At the ML-r2SCAN level, ZrNi5 in F-43m shows a transverse elastic wave velocity v_t of 3.34 km/s.

At the ML-r2SCAN level, NiPt3H2 in R-3m shows a transverse elastic wave velocity v_t of 1.99 km/s.

At the ML-r²SCAN+rVV10 level, Cs2Li2ZrTe4 in C222 shows a transverse elastic wave velocity v_t of 1.47 km/s.

According to ML-r2SCAN, ZrAl6Sn6 in P6/mmm has a transverse elastic wave velocity v_t of 2.03 km/s.